Estimated by a model fitted to DFT

{"compound": "diamond cubic Si", "space_group": "Fd-3m, no. 227", "system": "complex formed by interstitial H and interstitial Cr", "method": "ML-estimated DFT-HSE06", "remark": "shallow levels aren't counted", "(0/+) level relative to the valence band maximum [eV]": 0.24}